Estimates, from a fitted model

Table. ML-estimated energy gap [eV].
rhombohedral Ni0.85Cu0.15CoScSbO6 [R3] 2.5
potassium rubidium tin sulfide (K3RbSn3S8) 2.6
indium gallium phosphide (In0.06Ga0.94P) 2.2
SrRb2Cd2BrF7 5.3
TlBiS3 1.1
rhombohedral zinc manganese platinum fluoride (Zn0.6Mn0.4PtF6) [R-3] 2.9
Pr(AlS2)3 2.9
Co0.4Sb2Rh0.6 0.33
Mg2BN2Cl0.8Br0.2 4.7
W(IO3)2 2.5
Al3ZnGeP5 2.2
BaK2GeSe4 2.8
Cd3Cl2Te2 2.6
sodium cadmium indium oxide (NaCdInO3) 3.3
orthorhombic KSc(TeO3)2 [Pnma] 4.1
Ba3Er2(PO4)4 6.9